Crystal & Symmetry & Case & Theory & Remark & Result \\
\hline
YCuAu2 & Pmmn & (111) surface & ML-DFT (r2SCAN) & - & γ_surf 1.07 J/m² \\
La16BiAs12Se9 & Cmce & - & ML-r2SCAN+rVV10 & - & shear modulus 34.5 GPa \\
CsCa2W2ReO12 & C2/c & - & ML-DFT (r2SCAN) & - & effective mass of holes 7.7 m_0 \\
SiAs2O7 & No. 176 & Ag at an interstitial site (Ag_i), in the growth that favours it most & ML-r2SCAN with HSE06 band edges & further charges may be stable & formation energy with the Fermi level at midgap 1.34 eV \\
ZrW2/GaAs (110) metal-semiconductor junction & - & - & ML-DFT (r2SCAN) & - & interfacial energy γ 0.30 J/m² \\
SrGeSe2 & No. 9 & Cr on the Sr site (Cr_Sr) & ML-r2SCAN with HSE06 band edges & further charges may be stable & (0/1+) defect level above the top of the valence band 0.39 eV \\
C16H22N8O & C2 & - & ML-hybrid DFT (HSE06) & - & estimated band-gap energy 4.42 eV \\
(101) Ra12NaHgTe10 surface & No. 111 & - & ML-r2SCAN+rVV10 & - & vacuum work function 2.53 eV \\
a-Zr2Y2O7 gate dielectric on 4H-SiC & - & - & ML-r2SCAN with hybrid band edges & a learned potential made the glass; this method failed a lab check & conduction band discontinuity (Zr2Y2O7 minus 4H-SiC) 0.25 eV \\
RuO(NO3)2 & P21/c & - & ML-hybrid DFT (HSE06) & - & estimated band-gap energy 2.27 eV \\
B7H6ClNO4S & No. 2 & - & ML-r2SCAN+rVV10 & - & conduction-band effective mass 4.1 m_0 \\
YMoN3 & C2/c & at 300 K & ML-DFT (r2SCAN) & - & κL (isotopically pure) 6.1 W/(m K) \\